4H-SiC(000-1) contacted by ScPd2Ga by ML-r²SCAN → interface energy 1.42 J/m²
Rh2Ge on Si(111), with segregated Pt by ML-r²SCAN → interface energy -0.81 J/m²
Nb on In2AsP(110) by ML-r²SCAN → interface energy -0.39 J/m²
cadmium telluride (001) contacted by rhodium by ML-r²SCAN → interface energy 0.86 J/m²
6H-SiC(000-1) contacted by YNi by ML-r²SCAN → interface energy 1.02 J/m²
AlGaN2(000-1) contacted by zirconium tritelluride by ML-r²SCAN → interface energy 1.45 J/m²
ErAu on GaSb(001) by ML-r²SCAN → interface energy 0.04 J/m²
gallium nitride (10-10) contacted by Au2Ga by ML-r²SCAN → interface energy 0.88 J/m²
InAlP2(001) contacted by Ti2Ga3 by ML-r²SCAN → interface energy 0.39 J/m²
CdZnTe2(110) contacted by niobium diboride by ML-r²SCAN → interface energy 1.34 J/m²
O-terminated diamond(110) contacted by Ni3Sn4 by ML-r²SCAN → interface energy 0.99 J/m²
AuGa on diamond(001) by ML-r²SCAN → interface energy 4.13 J/m²
Ta2B on CdZnTe2(001) by ML-r²SCAN → interface energy 1.43 J/m²
WN on AlP(001) by ML-r²SCAN → interface energy -1.25 J/m²
aluminum nitride (0001) contacted by TaNi2 by ML-r²SCAN → interface energy 2.56 J/m²
4H-SiC(0001) contacted by TiPdGe by ML-r²SCAN → interface energy 1.26 J/m²
IrGe on diamond(001) by ML-r²SCAN → interface energy 3.95 J/m²
diamond(111) contacted by niobium diboride by ML-r²SCAN → interface energy 3.31 J/m²
gallium phosphide (001) contacted by YNi3 by ML-r²SCAN → interface energy -0.57 J/m²
β-Ga2O3(-201) contacted by Y3Au2 by ML-r²SCAN → interface energy -5.17 J/m²
In2AsP(001) contacted by Zr5Ge3 by ML-r²SCAN → interface energy -0.29 J/m²
CdZnTe2(110) contacted by Pd3P by ML-r²SCAN → interface energy 0.63 J/m²
zinc selenide (110) contacted by cobalt aluminide by ML-r²SCAN → interface energy 1.32 J/m²
germanium(110) contacted by nickel monosilicide by ML-r²SCAN → interface energy 1.16 J/m²
boron phosphide (001) contacted by gallium by ML-r²SCAN → interface energy 0.91 J/m²
AlGaAs2(001) contacted by Nb3Rh by ML-r²SCAN → interface energy 0.70 J/m²
germanium(110) contacted by zirconium monosilicide by ML-r²SCAN → interface energy 0.76 J/m²
germanium(111) contacted by platinum dibismuthide by ML-r²SCAN → interface energy 0.55 J/m²
zinc sulfide (110) contacted by erbium dihydride by ML-r²SCAN → interface energy -0.89 J/m²
RhO2 on β-Ga2O3(-201) by ML-r²SCAN → interface energy 1.77 J/m²
O-terminated diamond(110) contacted by yttrium dodecaboride by ML-r²SCAN → interface energy -3.16 J/m²
germanium(001) contacted by VNi2Ga by ML-r²SCAN → interface energy 0.63 J/m²